Every entry in this file is a machine-learned estimate of what the listed functional would return, not a calculated or measured result. Some random noise has been added.

Based on estimated r2SCAN, the relaxed film-substrate work of separation for an interface holding F at 1.14 monolayer coverage between In(101) and MgB2(10-11) (aluminium diboride structure) (remark: not checked against measurements) is estimated at 0.15 J/m².
The estimated r2SCAN+rVV10 result for the relaxed interfacial work of separation of the Ir(111)/rock salt-type VN(001) junction incorporating 8.7 atoms of O per square nanometre (remark: this method has passed no lab check, and failed one on pairs that react) is about 1.4 J/m².
Estimated r2SCAN+rVV10 predicts the work of separation for the W(110)/HfO2(001) (baddeleyite structure) junction incorporating Al impurities at 6.3e14 cm⁻² (remark: this method failed a lab check: a work of adhesion's change between two substrates) to be about 1.93 J/m2.
The separation energy per unit area (after relaxation, impurity kept on the side that minimizes the energy) that estimated r2SCAN assigns to a film of Ag(111) on Mn5Si3-type Ti5Si3(10-10) with C at 1/3 monolayer coverage at the interface (remark: not checked against measurements) is 1.37 J/m2.
Next is the Mo(110)/C-ended ζ-Fe2N-type W2C(110) interface after the addition of Mg at an areal density of 5.0 nm^-2 (remark: not checked against measurements), where estimated r2SCAN puts the work of adhesion (energy per area to part the interface into relaxed surfaces, leaving the impurity where the energy is lower) at 2.45 J/m2.
In the case of Pd(111) in contact with delafossite-type PtCoO2(11-20) across an interface containing Cl at an areal density of 5.2 nm^-2 (remark: this method has passed no lab check, and failed one on pairs that react), the work of separation (relaxed, with the impurity staying on whichever surface gives the lower energy) from estimated r2SCAN+rVV10 is 1.2 J/m2.
Question: For Pd2Si(10-11) (Fe2P structure) covered first with S at 2.3 atoms per nm² and then with W(110) (remark: this method has passed no lab check, and failed one on pairs that react), what is the work of separation (relaxed, with the impurity staying on whichever surface gives the lower energy) in estimated r2SCAN+rVV10? Answer: 2.37 J/m2.
Within estimated r2SCAN+rVV10, the relaxed work of separation (impurity left on the energetically preferred surface) for Li(110) in contact with B-ended TiB2(0001) (aluminium diboride structure) across an interface containing S at 2.5 atoms per nm² (remark: this method has passed no lab check, and failed one on pairs that react) comes to 4.4 J/m2.
Estimated r2SCAN relaxed adhesion energy (work per area to split the interface, minimized over which surface keeps the impurity) for the CuAu(101)/molybdenum disilicide-type WSi2(101) interface after the addition of S at 0.31 monolayer coverage (remark: not checked against measurements): 0.7 J/m².
The estimated r2SCAN+rVV10 result for the relaxed separation work (lower of the values for leaving the impurity on the film or on the substrate) of Ni(001) on corundum-type Al2O3(11-20) with 4.2 atoms/nm² of F where the two meet (remark: this method failed a lab check: a work of adhesion's change between two substrates) is 2.1 J/m2.
For Ag(111) on TaN-ended Ta2N(11-21) (ε-Fe2N structure) with 1.2e15 S atoms per square centimetre where the two meet (remark: this method has passed no lab check, and failed one on pairs that react), the relaxed interfacial work of separation at the estimated r2SCAN+rVV10 level of theory is 0.68 J/m².
Estimated r2SCAN puts the separation energy per unit area (after relaxation, impurity kept on the side that minimizes the energy) for Sn-ended 211 MAX-type Zr2SnC(0001) covered first with O impurities at 1.2e15 cm⁻² and then with Cr(110) (remark: not checked against measurements) at about 0.5 J/m².
The entry for the Pt3Sn(111)/rhombohedral trifluoride-type AlF3(01-12) boundary decorated with a sheet density of 2.1e14 S atoms per cm² (remark: not checked against measurements) records the estimated r2SCAN interfacial work of separation as 0.3 J/m².
With exchange and correlation described by estimated r2SCAN+rVV10, the relaxed separation work (lower of the values for leaving the impurity on the film or on the substrate) for Ag(111)/ZrO2(-111) (baddeleyite structure) with Cl at an areal density of 4.5 nm^-2 between film and substrate (remark: this method failed a lab check: a work of adhesion's change between two substrates) is about 0.6 J/m².
Density functional theory with estimated r2SCAN+rVV10 puts the relaxed work of adhesion for the Al(001)/cubic perovskite-type SrVO3(110) junction incorporating N at an areal density of 9.7 nm^-2 (remark: this method has passed no lab check, and failed one on pairs that react) at 2.18 J/m².
Estimated r2SCAN+rVV10 | Pt(111) on fluorite-type PbF2(111) with 0.56 ML of Cl trapped beneath the film (remark: this method failed a lab check: a work of adhesion's change between two substrates) | work of separation | 0.5 J/m²
